ML estimates for possibly hypothetical materials (not calculations)

ML-r2SCAN+rVV10 with HSE06 band edges run on Au(001) on LaPO4(001) (monazite structure) finished: n-type SBH = 3.89 eV
ML-r2SCAN+rVV10 with HSE06 band edges run on interface between Ga(010) and zircon-type ScPO4(100) finished: n-type SBH = 2.05 eV
ML-r2SCAN+rVV10 with HSE06 band edges run on interface between Ga(010) and scheelite-type LiYF4(112) finished: n-type SBH = 4.12 eV
ML-r2SCAN+rVV10 with HSE06 band edges run on interface between Mo(110) and BaO-terminated cubic perovskite-type BaTiO3(001) finished: n-type SBH = 0.58 eV
ML-r2SCAN+rVV10 with HSE06 band edges run on Rh(001) on YTaO4(010) (M′-fergusonite structure) finished: n-type SBH = 1.57 eV
ML-r2SCAN+rVV10 with HSE06 band edges run on interface between Na(110) and SiO2(101) (α-cristobalite type) finished: n-type SBH = 2.02 eV
ML-r2SCAN+rVV10 with HSE06 band edges run on interface between W(110) and orthorhombic perovskite-type LaGaO3(010) finished: n-type SBH = 2.07 eV
ML-r2SCAN+rVV10 with HSE06 band edges run on interface between Nb(110) and rock salt-type BaO(110) finished: n-type SBH = -0.13 eV
ML-r2SCAN+rVV10 with HSE06 band edges run on interface between Pt(111) and M′-fergusonite-type YTaO4(−111) finished: n-type SBH = 2.65 eV
ML-r2SCAN+rVV10 with HSE06 band edges run on interface between Rh(001) and β-NaFeO2-type MgSiN2(010) finished: n-type SBH = 3.24 eV
ML-r2SCAN+rVV10 with HSE06 band edges run on interface between Sb(0001) and rock salt-type KBr(110) finished: n-type SBH = 3.03 eV
ML-r2SCAN+rVV10 with HSE06 band edges run on Nb(110) on Li3PO4(010) (lithiophosphate structure) finished: n-type SBH = 3.29 eV
ML-r2SCAN+rVV10 with HSE06 band edges run on interface between Au(111) and fluorite-type CaF2(111) finished: n-type SBH = 4.79 eV
ML-r2SCAN+rVV10 with HSE06 band edges run on CuZn(110) on SnO(001) (litharge structure) finished: n-type SBH = -0.26 eV
ML-r2SCAN+rVV10 with HSE06 band edges run on Cu(111) on CdF2(110) (fluorite structure) finished: n-type SBH = 0.92 eV
ML-r2SCAN+rVV10 with HSE06 band edges run on CuPd(110) on Al2SiO5(101) (andalusite structure) finished: n-type SBH = 3.18 eV